Formula & Space group & Case & Functional & Remark & Result \\
\hline
NbTi2C3 & Immm, orthorhombic & - & ML-DFT (r2SCAN) & - & electron-phonon resistivity at 300 K 17 μΩ·cm \\
CuCd2AlS4 & I-42m & In on Cd's site & ML-hybrid DFT (HSE06) & further charges may be stable & (+1/0) defect level above the top of the valence band 2.1 eV \\
Al with Se in solid solution (450 K) & - & - & ML-DFT (r2SCAN) & - & grain boundary segregation free energy -0.9 eV \\
Cs4BeZn3Te4Pb4Se6 & C2, monoclinic & carriers: both & ML-HSE06 with spin-orbit coupling where it matters & - & m_e* 0.4 m0 \\